Estimates, from a fitted model

# ML-estimated band gap energy [eV]; ML-estimated formation enthalpy [eV atom⁻¹]; ML-estimated θ_D [K]; ML-estimated bulk modulus K [GPa]; ML-estimated highest phonon frequency [cm⁻¹]
LiZn2AlO4 | 4.79 -2.44 512 115 734
Co<sub>2</sub>Ba<sub>3</sub>Cl<sub>2</sub>O<sub>5</sub> | 1.77 -2.32 264 65 607
Ba<sub>3</sub>As<sub>2</sub>Se<sub>8</sub> | 1.59 -1.19 187 30.3 297
Ni<sub>0.275</sub>Zn<sub>0.825</sub>Ga<sub>1.8</sub>Ge<sub>0.1</sub>O<sub>4</sub> | 4.15 -2.09 533 190 773
Cu<sub>0.881</sub>Ga<sub>5.544</sub>Se<sub>6.06</sub>S<sub>1.515</sub> | 2.09 -0.77 255 49.9 349
AlSb<sub>0.95</sub>Si<sub>0.05</sub> [Fm-3m, No. 225] | 1.42 -0.23 278 54 356
SrHf<sub>0.4</sub>Zr<sub>0.6</sub>O<sub>3</sub> | 5.32 -3.69 503 155 809
ZnSiSb2 | 1.18 -0.06 280 59 354